Machine-learning estimates, not calculations

Fm-3m Ca(110) on R-3m RbLaSe2(10-14); ML-r²SCAN+rVV10 (remark: this method failed a lab check: work of separation); work of separation 0.6 J/m²
C2/m Nb2Se(100) on Fm-3m CaF2(111); ML-r²SCAN+rVV10 (remark: this method failed a lab check: work of separation); work of separation 0.6 J/m²